Ge/Ga0.875In0.125As, (001) orientation, at the in-plane lattice constant of GaAs
functional: ML-HSE06 with spin–orbit coupling
remark: this method failed a lab check
conduction band offset ΔE_c (positive if lower in Ge): -0.1 eV

β-Al1.25In0.5Ga0.25O3/β-AlIn0.5Ga0.5O3 on β-Al0.25Ga1.75O3(001)
functional: an ML model of a dielectric-dependent hybrid with spin–orbit coupling
remark: this method failed a lab check
valence band offset ΔE_v (positive if lower in β-AlIn0.5Ga0.5O3): -0.2 eV

a-In–Si–Te–S (37 at.% In, 4 at.% Si, 15 at.% Te and 44 at.% S)
functional: ML-r²SCAN
remark: a learned potential made the glass
low-frequency dielectric constant: 19

Rb2NaRuBr6 (space group P2_1/c)
functional: ML-r2SCAN+rVV10
estimated band gap: 0.5 eV

IrMoSi (space group F-43m)
functional: ML-r²SCAN
enthalpy of formation: -0.3 eV per atom

Sr0.5Pb0.5HfO3/BiInO3 on CaZr0.5Hf0.5O3(001)
functional: an ML model of a dielectric-dependent hybrid with spin–orbit coupling
remark: this method failed a lab check
conduction band offset ΔE_c (positive if lower in Sr0.5Pb0.5HfO3): -0.5 eV

Zr3TaN4 (space group C2/m), (31-1) face
functional: ML-r²SCAN
work function: 2.2 eV

NiPt2Zn (space group P4/mmm), neutral missing nickel atom, nickel chemical potential at its upper limit
functional: ML-r²SCAN
energy of formation: 1.0 eV

a-Al-Hf-Si-O-N (cation ratio Al:Hf:Si = 55:34:11, N/(N+O) = 0.15)
functional: ML-r2SCAN+rVV10
remark: a learned potential made the glass
elastic modulus: 153 GPa

RbCN2H (space group Pbcm), (011) face
functional: ML-r²SCAN
E_surf: 0.2 J/m2

NbGaAl2 (space group I4/mmm), (112) face
functional: an ML model of the study of adsorption in HSE06+D4 (starting from r2SCAN+rVV10's structures)
H* adsorption energy ΔE_ads (hybrid DFT, HSE06+D4): -0.6 eV

alpha-Cr, single gallium impurity atom
functional: ML-r²SCAN
dissolution energy from the elemental solute: -0.2 eV

BaSnO3(100) (Pm-3m) with a HfS2(0001) (P-3m1) overlayer
functional: ML-r2SCAN+rVV10 with HSE06 band edges
valence band offset ΔE_v (positive if lower in BaSnO3): -0.3 eV

SrPtCo (space group Pnma), (001) face
functional: ML-r²SCAN
work function: 2.4 eV

a-Sb–Se–S (55 at.% Sb, 39 at.% Se and 6 at.% S)
functional: ML-r2SCAN with HSE06's shift
remark: a learned potential made the glass; this method failed a lab check
estimated optical band gap (Tauc): 0.7 eV

BiInO3(110) (Pna2_1) with a SrMoO4(101) (I4_1/a) overlayer, coincidence cell 3
functional: ML-r2SCAN+rVV10 with HSE06 band edges
valence band offset ΔE_v (positive if lower in BiInO3): -1.5 eV